a film of Ni(001) on Li2O(110) was studied in ML-r2SCAN+rVV10 with HSE06 band edges, where its n-type Schottky barrier equals 3.47 eV.

Within ML-DFT-r2SCAN, triclinic K6MoN4 [No. 2] is found to have an E_f of -0.33 eV per atom.